Approximate values: calculated results with some random noise added.

In the approximate r2SCAN with HSE06 band edges description of PdGa deposited on c-BN(110) (remark: this method failed its lab check), the n-type Schottky barrier height is about 2.13 eV.
The approximate HSE06 result for the E$_{mig}$ along [0 0 1] of $\mathrm{V_{N}}$-mediated $\mathrm{S_{N}}$ diffusion in disilicon dinitride oxide (No. 36, orthorhombic, doubly positive) (remark: At the highest saddle the closed shell isn't the lowest electronic state) is about 5.07 eV.
With exchange and correlation described by approximate r²SCAN, the vacancy–solute binding energy (positive values indicate attraction) for $\mathrm{V_{Pt}}$-mediated $\mathrm{Si_{Pt}}$ diffusion in platinum (remark: The final single points moved r2SCAN's barrier by -0.10 eV, so it depends on the k-points, or on which electronic state a run finds) is 0.18 eV.
Checked the approximate HSE06 segregation energy relative to bulk silicon for an interstitial fluorine impurity at the film-substrate interface of Si$_{0.5}$Ge$_{0.5}$ on Si(111) (1.95×10¹⁴ per cm²) (remark: the alloy is an ordered stand-in) and got about -0.03 eV.
Property: valence band discontinuity ΔE$_{v}$ (positive if higher in AlAs); system: the AlAs/GaAs$_{1-x}$Sb$_{x}$ (x = 0.5) heterojunction grown on In$_{0.1875}$Al$_{0.8125}$As(001); approximate HSE06 + SOC value: -0.9 eV.
According to approximate HSE06, the E$_{bind}$ (energy released on pairing) for Fermi energy at the valence band edge for Be on Al's site next to Si on Al's site in wurtzite AlN (P63mc) equals about 0.4 eV.
This section concerns P replacing N at the interface between In$_{0.25}$Ga$_{0.75}$N and the GaN(0001) substrate (0.71×10¹⁴ per cm²), whose change in the band discontinuities ΔE$_{v}$ and ΔE$_{c}$ (In$_{0.25}$Ga$_{0.75}$N minus GaN) in approximate r²SCAN is -0.02 eV.
Entry for the Sb_Si defect with 3 Ge and 1 Si in its coordination shell at site 1 in plane 2 of the Si$_{0.5}$Ge$_{0.5}$/a-Ti$_{0.50}$(Si,Ge)0.50 junction (wide sample 1): approximate HSE06 + SOC segregation energy relative to the bulk = about -1.13 eV.
The approximate r2SCAN+rVV10 with HSE06 band edges value of the conduction band discontinuity ΔE$_{c}$ (positive if higher in Ba$_{2}$NF) for a Ba$_{2}$NF(10-14) [R-3m]/Ce$_{2}$N$_{2}$Se(01-11) [P-3m1] heterostructure is 0.2 eV.
Going by approximate r2SCAN+rVV10 with HSE06 band edges, the conduction band discontinuity ΔE$_{c}$ (positive if higher in SnTe) for Fm-3m SnTe(110) on Pnma MoO3(100) should be 0.2 eV.
For F at an interstitial site ($\mathrm{F_{i}}$) in baddeleyite (zirconia) (remark: the host may rearrange around F_i(0); F_i can rearrange into a lower defect), we find the approximate r²SCAN ε(1−/0) − E$_{v}$ to be 0.66 eV.
